Nb₅Zn intermetallic [Cmmm, No. 65] by ML-r2SCAN meta-GGA → least unscreened plasma energy over polarisations 4.23 eV
Ga4Fe6Si5AgMo2 [P1] by ML-r2SCAN meta-GGA → least unscreened plasma energy over polarisations 1.21 eV
Mo₃CrB₄ (molybdenum chromium boride) [Amm2, No. 38] by ML-r2SCAN meta-GGA → least unscreened plasma energy over polarisations 4.01 eV
TiMn₂Pt₅ intermetallic [I4/mmm, No. 139] by ML-r2SCAN meta-GGA → least unscreened plasma energy over polarisations 2.78 eV